{"compound": "Sr8Ge7IrO24", "space_group": "P-1", "method": "ML-r2SCAN0", "E_f [eV per atom]": -2.42}
{"compound": "Mg7Al14In2TeSe33", "space_group": "P-1", "method": "ML-r2SCAN+rVV10", "E_f [eV per atom]": -1.03}
{"compound": "BrFGd2HO3Y", "space_group": "P-3m1", "method": "ML-r2SCAN+rVV10", "E_f [eV per atom]": -3.29}
{"compound": "Cs6O14Te3Zr", "space_group": "Pna2_1", "method": "ML-r2SCAN+rVV10", "E_f [eV per atom]": -1.85}